Approximate values from a learned model

monoclinic Ir5Co (C2/m, No. 12); ML-DFT (r2SCAN); transverse sound speed 3.19 km/s
orthorhombic CuBeGe (C222, No. 21); ML-DFT (r2SCAN); transverse sound speed 3.02 km/s
α-NiK3O2; ML-DFT (r2SCAN); transverse sound speed 2.19 km/s
tetragonal GaAg3Ca (I4mm, No. 107); ML-DFT (r2SCAN); transverse sound speed 1.38 km/s